A fitted model's guesses for materials that may not exist:

| crystal | theory | remark | work of adhesion [J/m2] |
|---|---|---|---|
| MgCuI₄O₁₂ in bilayer form | ML-r2SCAN+rVV10 | this method failed a lab check | 0.69 |
| TaIr₂Se₂ in bilayer form | ML-r2SCAN+rVV10 | this method failed a lab check | 0.39 |
| bilayer In4Te3Se3 | ML-r2SCAN+rVV10 | this method failed a lab check | 0.28 |
| CoSe in bilayer form | ML-r2SCAN+rVV10 | this method failed a lab check | 0.38 |
| bilayer Cu2I(OH)3 | ML-r2SCAN+rVV10 | this method failed a lab check | 0.61 |
| MnCl₂ in bilayer form | ML-r2SCAN+rVV10 | this method failed a lab check | 0.19 |
| bilayer NbTe4I | ML-r2SCAN+rVV10 | this method failed a lab check | 0.28 |
| VIrSe₄ in bilayer form | ML-r2SCAN+rVV10 | this method failed a lab check | 0.37 |
| Ti₅P₂Se₄ in bilayer form | ML-r2SCAN+rVV10 | this method failed a lab check | 0.39 |
| PdSe in bilayer form | ML-r2SCAN+rVV10 | this method failed a lab check | 0.57 |
| ThMnTe₂ in bilayer form | ML-r2SCAN+rVV10 | this method failed a lab check | 0.36 |
| AuNbS₄ in bilayer form | ML-r2SCAN+rVV10 | this method failed a lab check | 0.31 |
| ScOBr in bilayer form | ML-r2SCAN+rVV10 | this method failed a lab check | 0.21 |
| bilayer Ta2NiSe6 | ML-r2SCAN+rVV10 | this method failed a lab check | 0.34 |
| CsHg₅Cl₁₁ in bilayer form | ML-r2SCAN+rVV10 | this method failed a lab check | 0.38 |
| CoTe₂ in bilayer form | ML-r2SCAN+rVV10 | this method failed a lab check | 0.79 |